Machine-learning estimates for real and hypothetical materials.

ML-r2SCAN run on Sn2IrAg3 (Cm), (201) surface finished: surface energy γ = 0.88 J m-2
ML-r2SCAN run on Y₃O₂(CrO₃)₂Cl (Pnma), T/K = 300 finished: κ_lat without phonon-isotope scattering = 2.97 W m⁻¹ K⁻¹
ML-r2SCAN+rVV10 with HSE06 band edges run on P-6m2 GaSe(0001) on P42/mnm GeO2(110) finished: hole barrier from GaSe into GeO₂ = 3.63 eV
ML-r2SCAN run on amorphous HfO₂ covered by Mo₃Ti (remark: a learned potential made the glass; this method failed a lab check) finished: effective workfunction Φ_eff = 3.78 eV
ML-r2SCAN run on DyBiGa₂O₆ (dysprosium bismuth gallium oxide) (Pmc2₁) finished: ε∞ = 5.04
ML-r2SCAN run on K₄CaUSi₅SnO₁₈ (C2/c) finished: electron effective mass = 48 m₀
ML-r2SCAN run on Al₃NbO₆ (aluminum niobium oxide) (P1), (111̄)-oriented surface finished: surface energy γ = 1.64 J m-2
ML-HSE06 run on KSeO₂Cl (P2₁/m) finished: estimated band gap = 3.20 eV